barium titanium borate (BaTi(BO3)2) (R-3), (01-12) face by ML-r2SCAN+U => ionization potential 6.92 eV